The following values are all machine-learning estimates of the named functional's results, rather than calculations or measurements. Some random noise has been added.

With exchange and correlation described by ML-predicted DFT (r2SCAN), the work of separation (relaxed separated slabs minus the joined interface, per unit area, with the impurity on its preferred side) for palladium(111)/corundum-structured indium oxide (11-20) with F at a coverage of 1/4 ML between film and substrate (remark: not checked against measurements) is 1.3 J m⁻².
If you need the interface segregation energy for substitutional Bi in the interfacial region of Ti3Rh5 (relaxed from COD 1523696)/silicon(111) (remark: an idealized interface), ML-predicted DFT (r2SCAN) gives about -1.4 eV.
Based on ML-predicted DFT (r2SCAN), the work of separation after relaxation for titanium(0001)/bismuth oxide (-101) with a sheet density of 3.3e14 H atoms per cm² between film and substrate (remark: not checked against measurements) is estimated at 4.4 J m⁻².
If ML-predicted DFT (r2SCAN) is used for the Mg-on-Si substitution at the junction of a-La0.9Ga0.1O1.5 and SiGe(001) (remark: an idealized interface; a learned potential made the glass), the resulting interface segregation energy (referenced to the dopant inside the semiconductor, negative if the best interface site attracts it) is about -0.3 eV.
In this work, the binding energy (positive if they attract) (between neutral defects) for interstitial Li next to interstitial Nb in diamond cubic Si (Fd-3m) at the ML-predicted hybrid DFT (HSE06) level is 0.9 eV.
Turning to a dopant-vacancy complex of composition S4V in diamond cubic Si (Fd-3m) with a single B interstitial attached, the ML-predicted hybrid DFT (HSE06) interstitial detachment energy (cost of moving the added interstitial far from the cluster, all species neutral) amounts to 1.77 eV.
The ML-predicted DFT (r2SCAN) prediction for the interfacial segregation energy (energy at the preferred interface site, taking the semiconductor interior as zero) of an interface between zinc and silicon(110) containing interstitial Co (remark: an idealized interface) is about -1.4 eV.
The ML-predicted r²SCAN+rVV10 functional places the work of adhesion (energy per area to part the interface into relaxed surfaces, leaving the impurity where the energy is lower) for palladium silicide (11-21) covered first with H at a dose of 3.8e14 cm^-2 and then with copper(001) (remark: this method has passed no lab check, and failed one on pairs that react) at 2.5 J m⁻².
When substitutional C on the Ge site neighboring substitutional Si on the O site in quartz-type GeO₂ is treated with ML-predicted hybrid DFT (HSE06), the association energy (neutral defects, > 0 is attractive) is 2.5 eV.
ML-predicted hybrid DFT (HSE06) binding energy (neutral pair from neutral constituents, positive means attraction) for a W–Zn defect pair (W_Ge–Zn_Ge) in α-germanium: 0.15 eV.
Estimated binding energy (positive if they attract) (between neutral defects) for the Li_{i}-Li_{i} associate in θ-alumina (C2/m, No. 12) (ML-predicted hybrid DFT (HSE06)): 0.6 eV.
Within ML-predicted hybrid DFT (HSE06), the cumulative binding energy for a vacancy with one Si and three As on neighbouring lattice sites in α-Ge (remark: all defects neutral) comes to 4.3 eV.
Result for a nearest-neighbor B_i–Ca_B pair in h-BN (P6_3/mmc), ML-predicted hybrid DFT (HSE06) level, E_bind (neutral pair from neutral constituents, positive = bound): 9.5 eV.
For a monovacancy with two Se substituted in its first shell in diamond-cubic Ge (Fd-3m) after capturing the Pt_i defect (remark: all defects neutral), the incremental interstitial binding energy expected from ML-predicted hybrid DFT (HSE06) is 2.7 eV.
We consider PdCoO2(01-12) covered first with 5.8 atoms of P per square nanometre and then with CuPd(110) (remark: not checked against measurements), for which the ML-predicted DFT (r2SCAN) impurity-modified work of separation is 1.0 J m⁻².
Applied to a defect pair of silver at the germanium position and nickel at the silicon position in zinc-blende SiGe (ordered alloy structure), ML-predicted hybrid DFT (HSE06) gives the E_b (neutral pair from neutral constituents, energy released on pairing) as 0.33 eV.
